# Machine-learning estimates for real and hypothetical materials

amorphous Zr51Bi31Te18 oxide by ML-DFT-r2SCAN (remark: a learned potential made the glass) -> static dielectric constant 22.1
amorphous Mg55Zr37Si8 oxynitride with 40% N by ML-DFT-r2SCAN (remark: a learned potential made the glass) -> static dielectric constant 17.5